Formula & Space group & System & Method & Adsorption energy of H by RPBE [eV] \\
\hline
Ga3Fe8IrO18 & P21/m & (100) surface & ML-RPBE & -0.92 \\